Task: estimate the ML-r2SCAN meta-GGA result for Sr2Si5N8 in Cc.
Answer: phonon contribution to the Helmholtz free energy (T = 50 K) 98.3 meV/atom

Task: estimate the ML-r2SCAN meta-GGA result for Hf2Ga in I4/mmm.
Answer: phonon contribution to the Helmholtz free energy (T = 50 K) 22.3 meV/atom